Estimated by a model fitted to DFT

{"compound": "orthorhombic Zr₃AlN (001) deposited on anti-ThCr2Si2-type Gd₂BiO₂ (103)", "method": "ML-r²SCAN+rVV10", "ideal work of separation [J/m^2]": 2.3}
{"compound": "P4/mbm Hf3Ge2(100) on I-42m Zr3GeO8(001)", "method": "ML-r²SCAN+rVV10", "remark": "this method failed a lab check: work of separation", "ideal work of separation [J/m^2]": 2.92}
{"compound": "fcc Th (111) deposited on tetragonal Ta₄N₅ (100)", "method": "ML-r²SCAN+rVV10", "ideal work of separation [J/m^2]": 3.27}
{"compound": "tetragonal Sr₂Nb₅O₉ (001) deposited on cubic FeNi₃ (111)", "method": "ML-r²SCAN+rVV10", "ideal work of separation [J/m^2]": 2}
{"compound": "cubic KBr (110) deposited on monoclinic HfSe₃ (101̄)", "method": "ML-r²SCAN+rVV10", "ideal work of separation [J/m^2]": 0.26}
{"compound": "rock-salt PaN (100) deposited on monoclinic SrSiO₃ (100)", "method": "ML-r²SCAN+rVV10", "remark": "this method failed a lab check: work of separation", "ideal work of separation [J/m^2]": 1.02}
{"compound": "monoclinic TiO (001) deposited on fluorite CaF₂ (111)", "method": "ML-r²SCAN+rVV10", "remark": "this method failed a lab check: work of separation", "ideal work of separation [J/m^2]": 1.14}
{"compound": "Pb (111) on top of Si-terminated W5Si3-structured W₅Si₃ (110)", "method": "ML-r²SCAN+rVV10", "remark": "this method has passed no lab check, and failed one on pairs that react", "ideal work of separation [J/m^2]": 1.15}
{"compound": "tetragonal Ir₃Si (110) deposited on monoclinic Ta₂O₅ (110)", "method": "ML-r²SCAN+rVV10", "remark": "this method failed a lab check: work of separation", "ideal work of separation [J/m^2]": 1.58}
{"compound": "R-3 MgTiO3(01-12) on Cm AlGa3N4(010) [wurtzite (11-20)]", "method": "ML-r²SCAN+rVV10", "ideal work of separation [J/m^2]": 2.7}
{"compound": "P63/mmc Hf(10-10) on Fm-3m LiI(100)", "method": "ML-r²SCAN+rVV10", "remark": "this method failed a lab check: work of separation", "ideal work of separation [J/m^2]": 0.82}
{"compound": "Chevrel-phase Mo₃Te₄ (101̄1) deposited on cubic Cs₂PtCl₆ (100)", "method": "ML-r²SCAN+rVV10", "remark": "this method failed a lab check: work of separation", "ideal work of separation [J/m^2]": 0.35}
{"compound": "fcc Rh (100) deposited on antifluorite Li₂O (111)", "method": "ML-r²SCAN+rVV10", "remark": "this method failed a lab check: work of separation", "ideal work of separation [J/m^2]": 1.09}
{"compound": "Ir (111) on top of TiAl-terminated antiperovskite-structured Ti₃AlN (111)", "method": "ML-r²SCAN+rVV10", "remark": "this method has passed no lab check, and failed one on pairs that react", "ideal work of separation [J/m^2]": 5.98}
{"compound": "rhombohedral Bi₂Te₃ (0001) deposited on rhombohedral NaTmS₂ (101̄4)", "method": "ML-r²SCAN+rVV10", "ideal work of separation [J/m^2]": 0.29}
{"compound": "α-Pa (101) deposited on tetragonal Ag₂BaGeS₄ (110)", "method": "ML-r²SCAN+rVV10", "remark": "this method failed a lab check: work of separation", "ideal work of separation [J/m^2]": 2.75}